Machine-learning estimates, not calculations

[ML-HSE06] θ-Al2O3, magnesium at an aluminum site next to manganese on the aluminum site (remark: shallow levels aren't counted): transition level above valence band (+1/0) = 1.07 eV